# Learned estimates of DFT results for known or invented materials (not first-principles results)

Task: estimate the ML-HSE06 result for MgFe2TiO6 (P21/c).
Answer: predicted lowest direct bandgap 3.62 eV

Q: What does ML-r2SCAN+rVV10 give for AgAsO₃ (Cm)?
A: The predicted lowest direct bandgap is 0.95 eV.

Task: estimate the ML-HSE06 result for Th₂Re₃Au₅I₃₀ (Pca2₁).
Answer: predicted lowest direct bandgap 1.50 eV

Q: What does ML-HSE06 give for GeRu₂O₆ (P321)?
A: The predicted lowest direct bandgap is 1.56 eV.

Task: estimate the ML-HSE06 result for V₄Si₃Hg₆GeO₂₀ (P1).
Answer: predicted lowest direct bandgap 2.50 eV

Q: What does ML-r2SCAN+rVV10 give for TlIn₂PaS₆ (R3)?
A: The predicted lowest direct bandgap is 1.53 eV.

Q: What does ML-r2SCAN+U give for RaSbPrO₄ (P1̄) (remark: 4f levels left out)?
A: The predicted lowest direct bandgap is 3.24 eV.

Q: What does ML-r2SCAN give for FrSr₂Nb₃O₁₀ (P4/mmm)?
A: The predicted lowest direct bandgap is 2.29 eV.

Task: estimate the ML-r2SCAN+rVV10 result for C₁₄H₁₂CuF₄O₄ (C2/c).
Answer: predicted lowest direct bandgap 1.99 eV

Q: What does ML-r2SCAN+U give for Mg₁₁Mn₇Fe₂GaRhTi₈O₄₀ (R3m)?
A: The predicted lowest direct bandgap is 1.47 eV.

Task: estimate the ML-r2SCAN+rVV10 result for C₄H₁₆Cl₂N₂O₁₀ (P2₁/c).
Answer: predicted lowest direct bandgap 6.48 eV

Task: estimate the ML-HSE06 result for francisite-type BiCu₃O₂(SeO₃)₂I.
Answer: predicted lowest direct bandgap 2.45 eV

Q: What does ML-HSE06 give for Ra₂As₂O₇ (P1̄)?
A: The predicted lowest direct bandgap is 5.44 eV.

Task: estimate the ML-HSE06 result for Na₅InS₄ (P2₁/m).
Answer: predicted lowest direct bandgap 3.12 eV

Q: What does ML-r2SCAN+U give for NiCoGeO₄ (Imma)?
A: The predicted lowest direct bandgap is 2.26 eV.

Q: What does ML-HSE06 give for TbPaO₄ (C2/m) (remark: 4f levels left out)?
A: The predicted lowest direct bandgap is 4.65 eV.

Task: estimate the ML-r2SCAN+rVV10 result for Rb₃(SH)S (P2₁/c).
Answer: predicted lowest direct bandgap 2.61 eV

Q: What does ML-r2SCAN give for Ba₂SrMgAl₂F₁₄ (C2/c)?
A: The predicted lowest direct bandgap is 8.16 eV.

Task: estimate the ML-HSE06 result for SeTl₁₀S₁₀ (Pbam).
Answer: predicted lowest direct bandgap 1.03 eV

Q: What does ML-HSE06 give for C8H6O2 (P21/c)?
A: The predicted lowest direct bandgap is 3.53 eV.

Q: What does ML-r2SCAN+U give for LiSbO(PO₄) (Pnma)?
A: The predicted lowest direct bandgap is 1.18 eV.

Q: What does ML-r2SCAN+U give for yttrium titanium tantalum oxide (YTiTaO₆) (Pna2₁)?
A: The predicted lowest direct bandgap is 3.73 eV.

Q: What does ML-r2SCAN give for SrYF₅ (C2/c)?
A: The predicted lowest direct bandgap is 8.09 eV.

Task: estimate the ML-HSE06 result for SrScInTe₃Se (P1̄).
Answer: predicted lowest direct bandgap 1.64 eV